Estimated by a model fitted to DFT

| formula | case | functional | remark | transition level above valence band (+2/+1) [eV] |
|---|---|---|---|---|
| ferroelectric orthorhombic hafnium oxide | defect pair of manganese at an interstitial site and substitutional scandium on the hafnium site (Mn(i)–Sc(Hf)) | ML-HSE06 | shallow levels aren't counted | 2.4 |